Estimates from a network trained on simulations for real and hypothetical materials.

When Ca2CdCl6 (C2/m) is calculated with ML-HSE06, the predicted band gap is 5.6 eV.